Estimated by a model fitted to DFT

Within estimated r²SCAN+rVV10, Ca(111) on B-ended ScB2(11−21) (aluminium diboride structure) (remark: this method has passed no lab check, and failed one on pairs that react) is found to have a work of separation of 2.6 J/m². the cubic PdCu₃(100)/orthorhombic ZrO₂(100) interface was studied in estimated r²SCAN+rVV10 (remark: this method failed a lab check: work of separation), where its work of separation equals 1.3 J/m². the hexagonal AuSn(10-11)/cubic Cr(110) interface was studied in estimated r²SCAN+rVV10, where its work of separation equals 2.9 J/m². Within estimated r²SCAN+rVV10, the InSe(0001) (P6₃/mmc)/orthorhombic TaVO₅(100) interface is found to have a work of separation of 0.1 J/m². P63/mmc Mg(0001) on R-3m KSmS2(0001) was studied in estimated r²SCAN+rVV10 (remark: this method failed a lab check: work of separation), where its work of separation equals 0.2 J/m². Within estimated r²SCAN+rVV10, the tetragonal CoGa₃(100)/cubic Ge(100) interface (remark: this method failed a lab check: work of separation) is found to have a work of separation of 1.9 J/m². Within estimated r²SCAN+rVV10, Pm-3m LaPb3(110) on Fd-3m LaPt2(110) is found to have a work of separation of 1.9 J/m². Within estimated r²SCAN+rVV10, the hexagonal MoS₂(0001)/cubic Cs₂PbCl₆(111) interface is found to have a work of separation of 0.2 J/m². the trigonal Te(10-10)/trigonal AgScSe₂(10-10) interface was studied in estimated r²SCAN+rVV10, where its work of separation equals 0.3 J/m². Within estimated r²SCAN+rVV10, the trigonal Pr₂O₂S(0001)/trigonal CaSb₂O₆(10-11) interface is found to have a work of separation of 1.6 J/m². the tetragonal In(001)/tetragonal CuInSe₂(110) interface was studied in estimated r²SCAN+rVV10 (remark: this method failed a lab check: work of separation), where its work of separation equals 0.6 J/m². I-4 Ni3P(110) on P42/mnm CoGa3(100) was studied in estimated r²SCAN+rVV10, where its work of separation equals 2.6 J/m². the cubic ZrB₁₂(111)/rhombohedral B₆O(0001) interface was studied in estimated r²SCAN+rVV10 (remark: this method failed a lab check: work of separation), where its work of separation equals 5.3 J/m². Within estimated r²SCAN+rVV10, the TaN-terminated TaN(10−11) (tungsten carbide type)–Ga(010) interface (remark: this method has passed no lab check, and failed one on pairs that react) is found to have a work of separation of 2.4 J/m². Within estimated r²SCAN+rVV10, Fm-3m ScSb(100) on I-4 Cu2ZnGeTe4(001) (remark: this method failed a lab check: work of separation) is found to have a work of separation of 1.2 J/m². Within estimated r²SCAN+rVV10, Pm-3m NbRh3(100) on P-43m Cu3VSe4(110) (remark: this method failed a lab check: work of separation) is found to have a work of separation of 2 J/m². the cubic ErMg(111)/cubic Ge(111) interface was studied in estimated r²SCAN+rVV10 (remark: this method failed a lab check: work of separation), where its work of separation equals 2.7 J/m². Within estimated r²SCAN+rVV10, the cubic LaNi₂(111)/rhombohedral RbLaSe₂(0001) interface (remark: this method failed a lab check: work of separation) is found to have a work of separation of 0.5 J/m². the cubic LaS(100)/tetragonal CuAl₂(110) interface was studied in estimated r²SCAN+rVV10, where its work of separation equals 1.6 J/m². Within estimated r²SCAN+rVV10, the tetragonal Mo₂B(001)/tetragonal V₃B₂(201) interface is found to have a work of separation of 5.7 J/m². Within estimated r²SCAN+rVV10, I4/m Nb5Te4(110) on Ia-3 Gd2O3(110) (remark: this method failed a lab check: work of separation) is found to have a work of separation of 1.1 J/m². Pnma PdGe(111) on R-3m HgIn(10-14) was studied in estimated r²SCAN+rVV10, where its work of separation equals 1.9 J/m². the monoclinic Ir₄Si₅(100)/cubic SrF₂(111) interface was studied in estimated r²SCAN+rVV10 (remark: this method failed a lab check: work of separation), where its work of separation equals 0.6 J/m². the orthorhombic K₂PtS₂(011)/tetragonal MgF₂(100) interface was studied in estimated r²SCAN+rVV10, where its work of separation equals 0.3 J/m². the hexagonal AuSn(0001)/hexagonal SrAgP(10-12) interface was studied in estimated r²SCAN+rVV10 (remark: this method failed a lab check: work of separation), where its work of separation equals 1.8 J/m². Within estimated r²SCAN+rVV10, I4/mmm SrO2(001) on F-43m ZnS(110) is found to have a work of separation of 0.3 J/m². the orthorhombic CaTi₂O₄(010)/tetragonal Ni₃P(101) interface was studied in estimated r²SCAN+rVV10, where its work of separation equals 2.3 J/m². Within estimated r²SCAN+rVV10, the rutile-type ZnF₂(100)–Pd(001) interface (remark: this method has passed no lab check, and failed one on pairs that react) is found to have a work of separation of 0.6 J/m². Within estimated r²SCAN+rVV10, the cubic Bi₂Ir₂O₇(111)/hexagonal ZnS(0001)A interface (remark: this method failed a lab check: work of separation) is found to have a work of separation of 1.4 J/m². La(111) on TiC(001) (rock salt structure) was studied in estimated r²SCAN+rVV10 (remark: this method has passed no lab check, and failed one on pairs that react), where its work of separation equals 2.3 J/m². the tetragonal Nb₄N₅(100)/orthorhombic Ba₂ZnAs₂(010) interface was studied in estimated r²SCAN+rVV10 (remark: this method failed a lab check: work of separation), where its work of separation equals 1 J/m². Within estimated r²SCAN+rVV10, the cubic TmAu(110)/tetragonal Ni₂B(110) interface is found to have a work of separation of 3.6 J/m².